Compound  Symmetry  Method  Ionization energy [eV]
(110) In2TeS4 surface  Fmm2  ML-DFT (r2SCAN)  5.9